{"compound": "Ca4Y4Nb3VO20", "space_group": "R3m", "method": "ML-r2SCAN+U and HSE06", "electronic permittivity": 4.02}
{"compound": "BiCl6La", "space_group": "No. 5", "method": "ML-r2SCAN+rVV10", "formation energy [eV/atom]": -1.98}
{"compound": "Cs3F6Tl", "space_group": "No. 139", "method": "ML-r2SCAN+rVV10", "formation energy [eV/atom]": -2.68}
{"compound": "Cd3In4Ga2S12", "space_group": "P21", "method": "ML-r2SCAN+rVV10", "mean lattice thermal conductivity with one isotope of each element at 300 K by the Boltzmann equation in r2SCAN [W/(m K)]": 2.91}
{"compound": "amorphous SiO2/HfO2 interface modified by an oxide layer of 50 at.% Eu and 50 at.% W on a cation basis", "method": "ML-r2SCAN", "remark": "a learned potential made the glass; this method failed a lab check; the HfO2 is largely crystalline", "threshold shift [V]": -0.291}
{"compound": "CaAuAlSi2", "space_group": "I-4m2", "system": "(112) surface", "method": "ML-r2SCAN", "work function [eV]": 4.21}
{"compound": "IrNdSi", "space_group": "No. 198", "method": "ML-r2SCAN", "plasma frequency [eV]": 2.77}
{"compound": "ClHMgO", "space_group": "No. 186", "method": "ML-r2SCAN+rVV10", "hole mass [m_e]": 2.75}